Every entry in this file is a machine-learned estimate of what the listed functional would return, not a calculated or measured result. Some random noise has been added.

The ML-hybrid DFT (HSE06) prediction for the pair binding energy (neutral pair from neutral constituents, isolated defects minus complex) of a substitutional Y impurity complexed with a substitutional S impurity in germanium is 2.7 eV.
With exchange and correlation described by ML-r2SCAN+rVV10, the relaxed work of separation (cost per unit area of detaching the film, with the impurity on the more favourable face) for Mo (110) on LaScO3 (100) with C at a coverage of 3/4 ML where the two meet (remark: this method failed a lab check: a work of adhesion's change between two substrates) is 1.02 J/m².
Estimated segregation energy (dopant energy at the best interface site minus that inside the semiconductor) for a substitutional Se atom at the SiGe (100) face beneath a layer of amorphous SiN0.52O1.22 (remark: an idealized interface; a learned potential made the glass) (ML-DFT (r2SCAN)): about -2.1 eV.
What does ML-hybrid DFT (HSE06) give for the binding energy E_b for neutral pair from neutral constituents (positive = bound) of a substitutional Zr atom adjacent to a substitutional Sc atom in Si (silicon)? 2.1 eV.
Evaluating the binding energy E_b (neutral pair from neutral constituents, positive means attraction) for Ge-site Ru next to the Cr interstitial in zinc blende GeSi (alloy in an ordered configuration) with ML-hybrid DFT (HSE06) gives about 2.01 eV.
Using ML-hybrid DFT (HSE06), we find that the binding energy (positive if they attract) (between neutral defects) for a W–Cd defect pair (W$_\text{i}$–Cd$_\text{Si}$) in Si (silicon) is 1.89 eV.
Note that the ML-hybrid DFT (HSE06) binding energy for neutral defects (energy released on pairing) for the Ba_Si-Cl_i associate in diamond cubic silicon (Fd-3m) is about 2.0 eV.
Density functional theory with ML-hybrid DFT (HSE06) puts the binding energy (positive if they attract) (between neutral defects) for the Se_N–Pt_i pair in hexagonal boron nitride at 2.37 eV.
At the ML-DFT (r2SCAN) level, the best-site segregation energy (interface minus semiconductor interior) for an interstitial B atom located at the Si (110)/ZrSi (FeB type) boundary (remark: an idealized interface) is about -3.1 eV.
According to ML-hybrid DFT (HSE06), the binding energy E<sub>b</sub> (neutral defects, positive = bound) for a copper–silicon defect pair (Cu<sub>i</sub>–Si<sub>N</sub>) in GaN equals 3.0 eV.
Evaluating the pairing energy (> 0 is attractive) for neutral pair from neutral constituents for Mg on Si's site next to interstitial N in diamond cubic Si (Fd-3m) with ML-hybrid DFT (HSE06) gives 1.80 eV.
At the ML-hybrid DFT (HSE06) level, the vacancy-dopant cluster binding energy (amount by which the neutral cluster lies below all its isolated neutral parts) for the vacancy-centred AlSnV cluster in diamond-cubic Ge is 1.41 eV.
In this work, the total cluster binding energy for the Bi2Ga2V complex in silicon (remark: all defects neutral) at the ML-hybrid DFT (HSE06) level is about 6.75 eV.
